Properties predicted by machine learning (not simulated directly):

ML-r2SCAN gives FrSbO(OH)4 (space group P-1) a lattice vibrational free energy at 200 K of 138.3 meV/atom.